Estimates, from a fitted model

Columns: ML-estimated energy of formation [eV atom⁻¹]; ML-estimated tensile modulus [GPa]
monoclinic Ag3AsO3 (#14): -0.73 34.7
SrCoCO4: -2.12 102
CeBrO: -3.29 79
TmNO4: -1.77 90
TlCrAg2S3: -0.45 36.0
ZnS6O13: -1.24 31.0
HfAl1.56Zn1.44: -0.45 185
monoclinic BO2 (#12): -1.97 38.1
SmZn4: -0.37 108
Al3Ge: -0.06 86
SbNb2: -0.33 177
AsSb5O10: -1.46 50
Cs3EuSn4Au3: -0.49 29.9
Sr7Zn3: -0.12 19.2
Mo1.99Ni1.01: -0.04 288
Te5Pt3: -0.29 87
LaAl0.8Ni4.2: -0.43 149
Ni2YbIn: -0.38 108
CoCl3: -0.87 35.1
Sr2Ru2O7: -1.96 160
Ag2ZnMn2O6: -1.37 102
Ni4La3: -0.34 49.8
Na3Cs2Pb2Cl3F18: -1.84 24.6
V2S5: -0.83 62
Pd3N4: 0.34 117
CoAg4SbS5: -0.25 38.6
SO: -0.85 16.5
Cs2YAgRhBr9: -1.48 20.7
Ti5Mg3: 0.01 100
MnCl: -1.04 38.1
SrHBrO: -2.24 35.7
BaO3W: -2.59 230